At the ML-r²SCAN+U level, NiPbO3 (R-3, #148) (remark: without LO-TO splitting) shows an ω_max(Γ) of 563 1/cm.